Surrogate-model predictions

Q: What does surrogate HSE06 give for a nearest-neighbor pair of a beryllium interstitial and zinc substituting for gallium in β-Ga2O3 in C2/m?
A: The binding energy (positive if they attract) (Fermi level at the host's own trapped hole's level) is 0.12 eV.

Task: estimate the surrogate HSE06 result for P on In's site next to Ta on In's site in zinc-blende InP.
Answer: fixed-charge binding energy for P_In(+2) + Ta_In(+2) → P_In–Ta_In(+4) -1.09 eV